{"formula": "hexagonal Sc5AlSn3(10-11) slab", "sg": "P63/mcm", "xc": "ML-RPBE", "DFT-RPBE OOH adsorption energy [eV]": 1.48}
{"formula": "monoclinic SrRu3Bi2(100) slab", "sg": "C2/m", "xc": "ML-BEEF-vdW, on RPBE's structures", "S adsorption energy (BEEF-vdW) [eV]": -1.60}
{"formula": "triclinic ZnGaSbTe(011) slab", "sg": "P-1", "xc": "an ML model of the study of adsorption in HSE06+D4 (starting from r²SCAN+rVV10's structures)", "adsorption energy of hydrogen from HSE06 with the D4 dispersion correction [eV]": 0.61}
{"formula": "triclinic Co6Cl7(104) slab", "sg": "P-1", "xc": "ML-BEEF-vdW, on RPBE's structures", "S adsorption energy (BEEF-vdW) [eV]": 0.15}
{"formula": "monoclinic V6SiC3(20-1) slab", "sg": "P21/m", "xc": "ML-RPBE", "ΔE_O (RPBE) [eV]": -1.97}
{"formula": "monoclinic Cr3Ru2Rh2(20-1) slab", "sg": "C2/m", "xc": "ML-RPBE", "DFT-RPBE CO adsorption energy [eV]": -1.87}
{"formula": "cubic Dy2CdTe4(111) slab", "sg": "Fd-3m", "xc": "an ML model of the study of adsorption in HSE06 (starting from r²SCAN's structures)", "S adsorption energy (HSE06) [eV]": -0.50}
{"formula": "monoclinic V5Ga2Te2As2Se2(110) slab", "sg": "C2/m", "xc": "ML-r²SCAN", "E_ads(H) from r2SCAN [eV]": -0.10}
{"formula": "hexagonal Co8In4TaS8(0001) slab", "sg": "P63/mmc", "xc": "ML-r²SCAN", "energy of adsorption of NH3 (r²SCAN meta-GGA) [eV]": -1.10}
{"formula": "ZnSn", "sg": "P6/mmm", "case": "(0001) surface", "xc": "ML-r²SCAN", "E_ads(F) from r2SCAN [eV]": -0.46}
{"formula": "rhombohedral HfRbN2(10-14) slab", "sg": "R-3m", "xc": "ML-r²SCAN", "E_ads(F) from r2SCAN [eV]": -0.98}
{"formula": "hexagonal HfNb2S3(11-20) slab", "sg": "P-62m", "xc": "ML-RPBE", "DFT-RPBE CO adsorption energy [eV]": -1.93}